Machine-learning estimates, not calculations

ordered Hf0.5Zr0.5O2 (space group Pc, No. 7), Li dopant on a Hf site complexed with a Mg dopant on a Hf site, atomically ordered alloy | ML-estimated HSE06 | binding energy (positive if they attract) (Li_Hf(0) + Mg_Hf(-2) → Li_Hf–Mg_Hf(-2)): 0.94 eV
monoclinic hafnium oxide (space group P21/c, No. 14), In dopant on a Hf site complexed with an O self-interstitial | ML-HSE06 | binding energy (positive if they attract) (In_Hf(0) + O_i(+2) → In_Hf–O_i(+2)): 0.7 eV
SiC (silicon carbide) (space group P63mc, No. 186), migration of the Cu interstitial, 4H, q=-1 | ML-estimated r²SCAN | migration barrier: 1.5 eV
beta-silicon nitride, C dopant on a N site complexed with a C dopant on a Si site | ML-HSE06 (remark: shallow levels aren't counted) | transition level above valence band (+2/+1): 0.46 eV